{"compound": "MgTcSn4(102) surface", "space_group": "No. 140", "method": "ML-r²SCAN", "work function φ [eV]": 4.1}